# Learned estimates of DFT results for real and hypothetical materials

- triclinic C8H9I3O2Te (space group P-1, no. 2): ML-r2SCAN+rVV10 shear elastic modulus 5.6 GPa
- trigonal PtCa2C2 (space group P-3m1, no. 164): ML-DFT-r2SCAN formation energy -0.39 eV atom⁻¹
- orthorhombic Cd3H5Cl (space group Cmcm, no. 63): ML-DFT-HSE06 predicted band gap 2.70 eV
- orthorhombic Nb2Ba2O7 (010) (space group Cmc2_1, no. 36), from the bulk band edges: ML-DFT-HSE06 IP 7.69 eV